Q: What does ML-r2SCAN+rVV10 give for I4/m Nb4N5(001) on Cmc21 BaMgF4(010) (remark: this method failed a lab check)?
A: The interface separation energy is 0.71 J m-2.

Task: estimate the ML-r2SCAN+rVV10 result for I-42d CuAlSe2(110) on P-4m2 HgCdTe2(100) [zincblende (110)] (remark: this method failed a lab check).
Answer: interface separation energy 0.28 J m-2

Task: estimate the ML-r2SCAN+rVV10 result for Fm-3m Ni(111) on P4/nmm CuMnAs(100) (remark: this method failed a lab check).
Answer: interface separation energy 2.98 J m-2

Task: estimate the ML-r2SCAN+rVV10 result for the Ti₂InN(0001)/Cu₂ZnGeTe₄(001) interface (remark: this method failed a lab check).
Answer: interface separation energy 3.13 J m-2

Task: estimate the ML-r2SCAN+rVV10 result for the Pr₂O₂Te(101)/LaRh(010) interface (remark: this method failed a lab check).
Answer: interface separation energy 1.22 J m-2

Task: estimate the ML-r2SCAN+rVV10 result for the CdCN₂(011̄2)/YAlO₃(100) interface (remark: this method failed a lab check).
Answer: interface separation energy 1.24 J m-2

Q: What does ML-r2SCAN+rVV10 give for the perovskite CaSnO₃(100)/RuO₂(110) interface (remark: this method failed a lab check)?
A: The interface separation energy is 2.02 J m-2.

Task: estimate the ML-r2SCAN+rVV10 result for the CeO₂(111)/Sb₂Te₃(0001) interface (remark: this method failed a lab check).
Answer: interface separation energy 0.30 J m-2

Task: estimate the ML-r2SCAN+rVV10 result for the RbDyO₂(0001)/Ba₃As₂O₈(0001) interface (remark: this method failed a lab check).
Answer: interface separation energy 0.67 J m-2

Q: What does ML-r2SCAN+rVV10 give for the Ca(100)/MgSe₂(100) interface (remark: this method failed a lab check)?
A: The interface separation energy is 3.52 J m-2.

Q: What does ML-r2SCAN+rVV10 give for the YRh₂(111)/ZrTe₂(0001) interface (remark: this method failed a lab check)?
A: The interface separation energy is 1.72 J m-2.

Q: What does ML-r2SCAN+rVV10 give for the ScPd₃(100)/tetragonal MoO₂(100) interface (remark: this method failed a lab check)?
A: The interface separation energy is 2.24 J m-2.

Task: estimate the ML-r2SCAN+rVV10 result for the CaO(100)/AuZn(100) interface, fit 4 (remark: this method failed a lab check).
Answer: interface separation energy 1.18 J m-2

Task: estimate the ML-r2SCAN+rVV10 result for the KMgH₃(110)/rhombohedral Al₂O₃(011̄2) interface (remark: this method failed a lab check).
Answer: interface separation energy 1.35 J m-2

Q: What does ML-r2SCAN+rVV10 give for the YMg(100)/Si(110) interface (remark: this method failed a lab check)?
A: The interface separation energy is 3.02 J m-2.

Q: What does ML-r2SCAN+rVV10 give for the ZrSi₂(010)/PtAl(110) interface (remark: this method failed a lab check)?
A: The interface separation energy is 3.32 J m-2.

Q: What does ML-r2SCAN+rVV10 give for the Ni₂In₃(0001)/Si(100) interface (remark: this method failed a lab check)?
A: The interface separation energy is 2.05 J m-2.

Q: What does ML-r2SCAN+rVV10 give for Fm-3m GdSb(100) on Immm K2PtS2(011) (remark: this method failed a lab check)?
A: The interface separation energy is 0.46 J m-2.

Q: What does ML-r2SCAN+rVV10 give for the Zr₃AlN(001)/Y₃TaO₇(100) interface, fit 2 (remark: this method failed a lab check)?
A: The interface separation energy is 1.78 J m-2.

Q: What does ML-r2SCAN+rVV10 give for the Nb₃Te(111)/4H SiC(101̄0) interface (remark: this method failed a lab check)?
A: The interface separation energy is 4.04 J m-2.

Task: estimate the ML-r2SCAN+rVV10 result for Pm-3m LaPd3(110) on C2/c ZnSiO3(100) (remark: this method failed a lab check).
Answer: interface separation energy 2.25 J m-2

Task: estimate the ML-r2SCAN+rVV10 result for C2/m GaTe(20-1) on R-3m Bi2Te3(0001) (remark: this method failed a lab check).
Answer: interface separation energy 0.25 J m-2

Q: What does ML-r2SCAN+rVV10 give for the BaAg₅(0001)/CaMg₂N₂(101̄1) interface (remark: this method failed a lab check)?
A: The interface separation energy is 0.93 J m-2.

Q: What does ML-r2SCAN+rVV10 give for the Au(111)/ZrSiSe(001) interface (remark: this method failed a lab check)?
A: The interface separation energy is 0.77 J m-2.

Q: What does ML-r2SCAN+rVV10 give for the Sn(110)/CoSi₂(111) interface (remark: this method failed a lab check)?
A: The interface separation energy is 1.75 J m-2.

Task: estimate the ML-r2SCAN+rVV10 result for the La₂O₂S(0001)/PbSe(100) interface (remark: this method failed a lab check).
Answer: interface separation energy 0.55 J m-2

Q: What does ML-r2SCAN+rVV10 give for the Pb₂OClF(001)/ZnGa₂O₄(100) interface (remark: this method failed a lab check)?
A: The interface separation energy is 1.41 J m-2.

Q: What does ML-r2SCAN+rVV10 give for F-43m ErNiSb(110) on F-43m ScAs(111)B (remark: this method failed a lab check)?
A: The interface separation energy is 1.78 J m-2.

Q: What does ML-r2SCAN+rVV10 give for the KTbS₂(101̄4)/BaAg₂(121) interface, fit 4 (remark: this method failed a lab check)?
A: The interface separation energy is 0.81 J m-2.

Q: What does ML-r2SCAN+rVV10 give for the LiO(101̄2)/tetragonal ZrO₂(001) interface (remark: this method failed a lab check)?
A: The interface separation energy is 1.61 J m-2.

Task: estimate the ML-r2SCAN+rVV10 result for the Si(110)/ZrS₂(0001) interface (remark: this method failed a lab check).
Answer: interface separation energy 0.70 J m-2

Task: estimate the ML-r2SCAN+rVV10 result for the Si₃Ge(112) [diamond structure (110)]/LaCrO₃(001) interface, fit 2 (remark: this method failed a lab check).
Answer: interface separation energy 2.14 J m-2